Machine-learning estimates, not calculations

formula  system  theory  remark  +1/0 level relative to the VBM [eV]
monoclinic HfO2  Ba_Hf-Ni_Hf pair  estimated HSE06  shallow levels aren't counted  0.59